- U2O2Te [I4/mmm]: ML-r²SCAN reflectance (dip in reflectance) 19 %
- tetragonal La4IrSb2 [I4/mmm]: ML-r2SCAN+rVV10 reflectance (dip in reflectance) 35 %
- rhombohedral CoRh2Zn [R-3]: ML-r²SCAN reflectance (dip in reflectance) 60 %
- cubic LiNNi2 [Fm-3m]: ML-r²SCAN reflectance (dip in reflectance) 36 %
- hexagonal Zr3GeAl3Si2 [P-62m]: ML-r²SCAN reflectance (dip in reflectance) 49 %
- La5Mg2In [I4/mmm]: ML-r²SCAN reflectance (dip in reflectance) 60 %
- Y6NSe3P2 [C2/m]: ML-r²SCAN reflectance (dip in reflectance) 15 %
- LaTiRh [P4/nmm]: ML-r²SCAN reflectance (dip in reflectance) 47 %
- tetragonal Hf4Zr4ZnAu3 [P4/mmm]: ML-r²SCAN reflectance (dip in reflectance) 52 %
- trigonal Ca11Hf2Pd2Au11 [P3m1]: ML-r²SCAN reflectance (dip in reflectance) 42 %
- BaAg2SrP [P4/nmm]: ML-r2SCAN+rVV10 reflectance (dip in reflectance) 32 %
- orthorhombic Mg4Pd [Ibam]: ML-r²SCAN reflectance (dip in reflectance) 74 %
- trigonal CoZr3S6 [P31m]: ML-r²SCAN reflectance (dip in reflectance) 26 %
- monoclinic Sr2Y5Nb6Pd9Au2 [C2/m]: ML-r²SCAN reflectance (dip in reflectance) 47 %
- orthorhombic SrAuTi2Al [Imm2]: ML-r²SCAN reflectance (dip in reflectance) 48 %
- Nb2CoPt9 [P4/mmm]: ML-r²SCAN reflectance (dip in reflectance) 59 %
- monoclinic Y6RhAs2S3 [C2/m]: ML-r²SCAN reflectance (dip in reflectance) 25 %
- tetragonal ordered Ba0.2Ca0.8Al [P4/mmm]: ML-r²SCAN reflectance (dip in reflectance) 54 %
- cubic YScRh4 [F-43m]: ML-r²SCAN reflectance (dip in reflectance) 61 %
- tetragonal TaAgAl2 [P4/mmm]: ML-r²SCAN reflectance (dip in reflectance) 43 %
- hexagonal NLaPd8C2 [P6/mmm]: ML-r²SCAN reflectance (dip in reflectance) 45 %
- hexagonal Y2Hf5Sc3As5C5 [P-6m2]: ML-r²SCAN reflectance (dip in reflectance) 37 %
- monoclinic BiIn2SnTe4 [P2/m]: ML-r2SCAN+rVV10 reflectance (dip in reflectance) 64 %
- AlTiGaZn [F-43m]: ML-r²SCAN reflectance (dip in reflectance) 45 %